Output of a DFT surrogate for possibly hypothetical materials (not first-principles results):

When Fe/Pd site exchange in LuPd<sub>4</sub>Fe<sub>8</sub> (I4/mmm) (charge: 0) is calculated with ML-DFT (r2SCAN), the defect formation energy E<sub>form</sub> of a closely spaced antisite pair is 0.1 eV.

We ran ML-HSE06 with spin-orbit coupling where it matters, averaged at 300 K, over all directions on Ca<sub>2</sub>SeS (I-42d) and found that its direction-averaged hole mass from HSE06 is 2.1 m_0.

We ran ML-DFT (r2SCAN) on FeTa<sub>3</sub>Pt<sub>4</sub> (Im-3m) and found that its shear modulus μ is 94 GPa.

When the (001) surface of C13H6S12 (P-1) (from the bulk band edges) is calculated with ML-DFT (r2SCAN), the ionization energy is 5.1 eV.

When Na<sub>2</sub>Bi<sub>2</sub>O<sub>5</sub> (P4<sub>2</sub>/mmc) is calculated with ML-r²SCAN+U, the shear modulus μ is 35 GPa.

We ran ML-hybrid DFT (HSE06) on the (011) surface of RuIn(PO4)2 (P21/m) (from the bulk band edges) and found that its ionization energy is 7.8 eV.

When C14H18Br4GeN2 (C2/m) is calculated with ML-hybrid DFT (HSE06), the high-frequency relative permittivity is 3.1.

We ran ML-r²SCAN+rVV10 with HSE06 band edges on monolayer SnSe on Tl(0001) (remark: this method failed a lab check) and found that its Φ<sub>Bn</sub> is 0.5 eV.